Estimated by a model fitted to DFT

surrogate hybrid DFT (HSE06) predicts that Na on Si's site next to P on Si's site in Si2N2O (Cmc21) has a pair binding energy (EF at the VBM, > 0 is attractive) of 0.16 eV.
ML-estimated hybrid DFT (HSE06) gives the complex formed by a Hf vacancy defect and a Hf vacancy defect (Vac_{Hf}–Vac_{Hf}) in m-hafnium oxide a pair binding energy (Vac_{Hf}′ + Vac_{Hf}′ -> (Vac_{Hf}-Vac_{Hf})′′, > 0 is attractive) of 1.62 eV.
estimated hybrid DFT (HSE06) predicts that the complex formed by a C-on-Si antisite and a Pt atom occupying a C lattice site (C_{Si}–Pt_{C}) in 4H-silicon carbide has a pair binding energy (neutral pair from neutral constituents, > 0 is attractive) of 2.31 eV.
surrogate hybrid DFT (HSE06) gives the complex formed by a Ga-on-Sb antisite and interstitial F (Ga_{Sb}–F_{i}) in gallium antimonide a pair binding energy (neutral pair from neutral constituents, > 0 is attractive) of 0.99 eV.
estimated hybrid DFT (HSE06) predicts that the complex formed by an Al atom occupying a Ga lattice site and a Se atom occupying an As lattice site (Al_{Ga}–Se_{As}) in gallium arsenide has a pair binding energy (EF at the VBM, > 0 is attractive) of 0.03 eV.
ML-estimated hybrid DFT (HSE06) gives the complex formed by substitutional Pd and interstitial Fe (Pd_{Si}–Fe_{i}) in silicon a pair binding energy (Pd_{Si}′ + Fe_{i}^{×} -> (Pd_{Si}-Fe_{i})′, > 0 is attractive) of 0.88 eV.
ML-estimated hybrid DFT (HSE06) predicts that Si on O's site next to interstitial Cu in rutile SnO2 (P42/mnm) has a pair binding energy (Si_{O}^{••••} + Cu_{i}^{•} -> (Si_{O}-Cu_{i})^{•••••}, > 0 is attractive) of -0.81 eV.
ML-estimated hybrid DFT (HSE06) gives the complex formed by an Y atom occupying a Si lattice site and interstitial F (Y_{Si}–F_{i}) in low quartz (silica) a pair binding energy (EF at the VBM, > 0 is attractive) of 0.94 eV.
estimated hybrid DFT (HSE06) gives interstitial O next to interstitial vanadium (V, which isn't a vacancy) in beta-Ga2O3 (C2/m) a pair binding energy (EF at midgap, > 0 is attractive) of 1.1 eV.
surrogate hybrid DFT (HSE06) predicts that the complex formed by a Ga atom occupying an Al lattice site and a Nb atom occupying an Al lattice site (Ga_{Al}–Nb_{Al}) in sapphire (alumina) has a pair binding energy (neutral pair from neutral constituents, > 0 is attractive) of 0.11 eV.